Calculated results with some random noise added

| crystal | space group | system | method | remark | result |
|---|---|---|---|---|---|
| low quartz (silicon(IV) oxide) | - | C-H pair (C_Si–H_i) | approximate DFT-HSE06 | - | pairing energy (C_Si (q = 0) + H_i (q = -1) → (C_Si–H_i) (q = -1), positive = bound) 1.12 eV |
| monoclinic zirconium(IV) oxide | P2_1/c, no. 14 | Cl-Sc pair (Cl_O–Sc_Zr) | approximate DFT-HSE06 | - | pairing energy (neutral defects, positive = bound) 5.06 eV |
| β-trisilicon tetranitride | - | vacancy-H pair (Vac_N–H_i) | approximate DFT-HSE06 | the host may rearrange around v_N–H_i(0) | pairing energy (Vac_N (q = -1) + H_i (q = +1) → (Vac_N–H_i) (q = 0), positive = bound) 2.59 eV |
| monoclinic HfO2 | P21/c | F on O's site next to Sr on Hf's site | approximate DFT-HSE06 | the host may rearrange around F_O–Sr_Hf(+1); the host may rearrange around Sr_Hf(0) | pairing energy (F_O (q = +1) + Sr_Hf (q = 0) → (F_O–Sr_Hf) (q = +1), positive = bound) 0.89 eV |
| wurtzite aluminium nitride | - | B-H pair (B_Al–H_i) | approximate DFT-HSE06 | - | pairing energy (B_Al (q = 0) + H_i (q = -1) → (B_Al–H_i) (q = -1), positive = bound) -0.08 eV |
| cubic magnesium monoxide | Fm-3m, no. 225 | Ti-vacancy pair (Ti_Mg–Vac_Mg) | approximate DFT-HSE06 | - | pairing energy (Ti_Mg (q = +1) + Vac_Mg (q = -2) → (Ti_Mg–Vac_Mg) (q = -1), positive = bound) 1.07 eV |
| wurtzite gallium mononitride | - | Cd-Fe pair (Cd_Ga–Fe_Ga) | approximate DFT-HSE06 | - | pairing energy (EF at the CBM, positive = bound) -0.2 eV |
| θ-aluminum(III) oxide | C2/m, no. 12 | Ga-Ga pair (Ga_Al–Ga_Al) | approximate DFT-HSE06 | some electrons of Ga_Al–Ga_Al(-2) may be the host's own; the host may rearrange around Ga_Al–Ga_Al(-2) | pairing energy (Ga_Al (q = 0) + Ga_Al (q = 0) + 2 e⁻ → (Ga_Al–Ga_Al) (q = -2), positive = bound) -0.11 eV |
| 3C-SiC | F-43m | P on Si's site next to a vacancy of C | approximate DFT-HSE06 | - | pairing energy (neutral defects, positive = bound) 1.34 eV |
| β-gallium sesquioxide | C2/m, no. 12 | Be-F pair (Be_Ga–F_O) | approximate DFT-HSE06 | - | pairing energy (Be_Ga (q = -1) + F_O (q = +1) → (Be_Ga–F_O) (q = 0), positive = bound) 1.29 eV |
| ZB gallium monoarsenide | - | In-vacancy pair (In_Ga–Vac_Ga) | approximate DFT-HSE06 | In_Ga–v_Ga can rearrange into a lower defect; v_Ga can rearrange into a lower defect | pairing energy (EF at the VBM, positive = bound) 0.12 eV |
| 2H-MoS2 | P63/mmc | O on S's site next to Re on Mo's site | approximate DFT-HSE06 | the donor level of Re_Mo is probably too deep | pairing energy (O_S (q = 0) + Re_Mo (q = 0) → (O_S–Re_Mo) (q = 0), positive = bound) 0.27 eV |
| monoclinic hafnium zirconate | Pc, no. 7 | La-Ti pair (La_Hf–Ti_Hf), chemically ordered alloy | approximate DFT-HSE06 | - | pairing energy (La_Hf (q = 0) + Ti_Hf (q = 0) → (La_Hf–Ti_Hf) (q = 0), positive = bound) 0.38 eV |
| zinc-blende aluminium arsenide | - | C-vacancy pair (C_As–Vac_Al) | approximate DFT-HSE06 | C_As–v_Al can rearrange into a lower defect; v_Al can rearrange into a lower defect | pairing energy (C_As (q = -1) + Vac_Al (q = -1) → (C_As–Vac_Al) (q = -2), positive = bound) -0.49 eV |
| α-germanium | - | Sb-Si pair (Sb_Ge–Si_Ge) | approximate DFT-HSE06 | - | pairing energy (Sb_Ge (q = +1) + Si_Ge (q = 0) → (Sb_Ge–Si_Ge) (q = +1), positive = bound) 0.19 eV |
| diamond cubic elemental silicon | - | substitutional Au adjacent to vanadium in an interstitial position | approximate DFT-HSE06 | - | pairing energy (Au_Si (q = -1) + vanadium_i (q = 0) → (Au_Si–vanadium_i) (q = -1), positive = bound) 1.76 eV |
| zinc-blende SiGe | F-43m | B on Ge's site next to C on Si's site, an ordered alloy | approximate DFT-HSE06 | B_Ge–C_Si(-1) can rearrange into a lower defect; C_Si(0) can rearrange into a lower defect | pairing energy (EF at the VBM, positive = bound) -0.54 eV |
| alpha-SnO | P4/nmm | F on O's site next to Ga on Sn's site | approximate DFT-HSE06 | - | pairing energy (F_O (q = +1) + Ga_Sn (q = -1) → (F_O–Ga_Sn) (q = 0), positive = bound) 0.41 eV |
| zircon-type hafnium(IV) silicate | - | N-Y pair (N_O–Y_Hf) | approximate DFT-HSE06 | - | pairing energy (N_O (q = +1) + Y_Hf (q = -1) → (N_O–Y_Hf) (q = 0), positive = bound) 0.29 eV |
| CuAu-I ordered InGaAs2 | P-4m2, no. 115 | Sn-vacancy pair (Sn_In–Vac_In), chemically ordered alloy | approximate DFT-HSE06 | Sn_In–v_In can rearrange into a lower defect; v_In can rearrange into a lower defect | pairing energy (Sn_In (q = +1) + Vac_In (q = -1) → (Sn_In–Vac_In) (q = 0), positive = bound) 0.17 eV |
| h-BN | P63/mmc | Si on B's site next to Si on B's site | approximate DFT-HSE06 | Si_B–Si_B(-2) has rearranged away from the named sites | pairing energy (EF at the CBM, positive = bound) 0.32 eV |
| hexagonal lanthanum sesquioxide | P-3m1, no. 164 | Hf-O pair (Hf_La–O_i) | approximate DFT-HSE06 | a level of Hf_La(0) may be missing | pairing energy (neutral defects, positive = bound) 2.5 eV |
| bixbyite In2O3 | Ia-3 | Mg on In's site next to Sn on In's site | approximate DFT-HSE06 | - | pairing energy (Mg_In (q = 0) + Sn_In (q = +1) → (Mg_In–Sn_In) (q = +1), positive = bound) -0.19 eV |
| InGaZnO4 | P2/m | interstitial H next to interstitial O, an ordered alloy | approximate DFT-HSE06 | - | pairing energy (EF at the VBM, positive = bound) -0.13 eV |